1. KSn₃HgBi₆Au (R3m, no. 160): ML-r²SCAN+rVV10 predicted E_gap 0.0 eV
2. SrMgH₄(001) surface (Cmcm, no. 63), from the bulk band edges: ML-HSE06 IP 5.2 eV
3. amorphous Si₁₆.₂B₁₅.₄Ti₄.₃O₆₄.₁: ML-r²SCAN+rVV10 (remark: a learned potential made the glass) mass density 2.2 g/cm^3
4. monoclinic Al₂O₃(100) on hexagonal Si₃N₄(101̄0): ML-r²SCAN+rVV10 (remark: this method failed a lab check) work of separation (WoS) 1.7 J m-2